crystal	space group	system	theory	remark	(+/0) charge transition level above the VBM [eV]
SrMgO2	No. 152	antisite Sr on the Mg sublattice (Sr_Mg)	ML-DD-RSH-CAM	further charges may be stable	1.97
arsenic trisulfide	No. 2	As-site O (O_As)	ML-r2SCAN+rVV10 with HSE06 band edges	further charges may be stable	0.68
SrSF	No. 12	vacancy on the F sublattice (V_F)	ML-HSE	further charges may be stable	1.81
potassium peroxide	No. 12	H at an interstitial site (H_i)	ML-HSE	further charges may be stable	0.63
ordered Zr0.5Ti0.5S2	No. 10	Zr-site Ta (Ta_Zr)	ML-r2SCAN with HSE06 band edges	further charges may be stable	0.87
Cd2OS	No. 122	Cd-site In (In_Cd)	ML-r2SCAN with HSE06 band edges	further charges may be stable	1.25
ZnSnP14	No. 62	P-site O (O_P)	ML-r2SCAN with HSE06 band edges	further charges may be stable	1.22
InAlO3	No. 194	Al-site Hf (Hf_Al)	ML-HSE	further charges may be stable	4.08
Sc2Zr2O7	No. 12	Zr-site Y (Y_Zr)	ML-HSE	further charges may be stable	0.76
LaNd2GaO6	No. 6	vacancy on the O sublattice (V_O)	ML-DD-RSH-CAM	further charges may be stable; 4f levels left out	4.66
Hg2ZnF6	No. 64	vacancy on the F sublattice (V_F)	ML-HSE	further charges may be stable	3.02
ordered Sr2Al0.875Ga0.125SnP	No. 11	vacancy on the Al sublattice (V_Al)	ML-r2SCAN+rVV10 with HSE06 band edges	further charges may be stable	0.33
strontium orthogermanate	No. 14	Sr-site La (La_Sr)	ML-HSE	further charges may be stable	5.02
ZnZrN2	Pc	N vacancy	ML-HSE	further charges may be stable	2.67
ordered Hg0.5Cd0.5S	No. 33	Hg-site La (La_Hg)	ML-HSE	further charges may be stable	1.32
potassium bifluoride	No. 140	K-site Pt (Pt_K)	ML-r2SCAN with HSE06 band edges	further charges may be stable	4.79
LaCdAsO	No. 129	La-site Mn (Mn_La)	ML-HSE	further charges may be stable	0.01
ordered In1.5Al0.5O3	No. 148	O-site Br (Br_O)	ML-r2SCAN with HSE06 band edges	further charges may be stable	3.32
PtGeSe4	No. 10	Pt self-interstitial (Pt_i)	ML-DD-RSH-CAM	further charges may be stable	0.52
Tl3Ag3Sb2Se4S4	No. 14	antisite Sb on the S sublattice (Sb_S)	ML-DD-RSH-CAM	further charges may be stable	0.54
titanite (calcium titanium silicate)	No. 15	Ti-site Ru (Ru_Ti)	ML-r2SCAN with HSE06 band edges	further charges may be stable	2.59
MgZn3O4	Pmn21	interstitial H	ML-r2SCAN with HSE06 band edges	further charges may be stable	3.16
arsenic monosulfide	No. 60	S-site Fr (Fr_S)	ML-r2SCAN+rVV10 with HSE06 band edges	further charges may be stable	0.66
BaSi2O2N2	Pbcn	C on N's site	ML-DD-RSH-CAM	further charges may be stable	1.39
lithium indium diselenide	No. 122	antisite Se on the In sublattice (Se_In)	ML-HSE	further charges may be stable	1.03
ordered Ga0.5Al0.5As	No. 115	Al-site Si (Si_Al)	ML-r2SCAN with HSE06 band edges	further charges may be stable	1.81
Sr3W2O9	No. 15	O-site Cl (Cl_O)	ML-HSE	further charges may be stable	3.59
RbOH·H2O	No. 36	Rb-site Ca (Ca_Rb)	ML-r2SCAN with HSE06 band edges	further charges may be stable	6.06
Ba2ZrMnO6	P4mm	O vacancy	ML-DD-RSH-CAM	further charges may be stable	3.05
carbon nitride	No. 176	vacancy on the N sublattice (V_N)	ML-HSE	further charges may be stable	1.47
PbPdS2	No. 63	S-site P (P_S)	ML-r2SCAN+rVV10 with HSE06 band edges	further charges may be stable	0.16
CdTiN2	No. 166	antisite Cd on the N sublattice (Cd_N)	ML-HSE	further charges may be stable	1.27